Machine-learning estimates, not calculations

Crystal & Theory & Work of separation [J/m²] \\
\hline
Pmmn Cu3Al(100) on P63/mmc Mo2GaC(0001) & estimated r2SCAN+rVV10 & 4.38 \\